These calculated values have been blurred a little, so none is exact

cuprite (Cu2O), N at an O site beside N at an O site | approximate HSE06 | transition level below conduction band (-1/-2) 1.09 eV
monoclinic HfO2, substitutional S on the O sublattice next to an O_i interstitial | approximate HSE06 (remark: S_O–O_i(0) has rearranged away from the named sites) | transition level below conduction band (0/-2) 3.15 eV
rutile SnO2 (space group P42/mnm), Nb atom occupying a Sn site paired with a vacancy on the O site | approximate HSE06 | +3/+1 thermodynamic level below the CBM 0.78 eV
HfZrO4 (space group Pc), nearest-neighbor pair of a silicon atom occupying a hafnium site and substitutional scandium on the hafnium sublattice, an ordered alloy | approximate HSE06 | 0/-1 thermodynamic level below the CBM 4.52 eV